Surrogate-model predictions

formula  theory  remark  work of separation [J/m2]
P4/mmm CuAu(001) deposited on Fd3̄m MgAl₂O₄(100)  surrogate r2SCAN+rVV10  this method failed a lab check: work of separation  1.6
Pnma SrNbO₃(010) deposited on P2₁/c ZnAs₂(100)  surrogate r2SCAN+rVV10  this method failed a lab check: work of separation  1.11